Values estimated by a neural network:

Q: What does ML-r²SCAN give for Mg16Te3SeN8 (P4/m, no. 83)?
A: The theoretical density is 3.61 g/cm3.

Task: estimate the ML-r²SCAN result for MgZn4Ni4 (I4/mmm).
Answer: theoretical density 7.79 g/cm3

Q: What does ML-r²SCAN give for Ta2TcMo3 (Amm2, no. 38)?
A: The theoretical density is 13.0 g/cm3.

Task: estimate the ML-r²SCAN result for Sr4PdAg (C2).
Answer: theoretical density 4.04 g/cm3

Task: estimate the ML-r²SCAN result for CaMgBi (Pnma, no. 62).
Answer: theoretical density 5.24 g/cm3

Q: What does ML-r²SCAN+rVV10 give for Mn5GePo3 (P4/nmm)?
A: The theoretical density is 7.11 g/cm3.

Task: estimate the ML-r²SCAN result for Ta5Zn3 (C2/m, no. 12).
Answer: theoretical density 13.9 g/cm3

Task: estimate the ML-r²SCAN+rVV10 result for ZrPtSn (F-43m).
Answer: theoretical density 10.5 g/cm3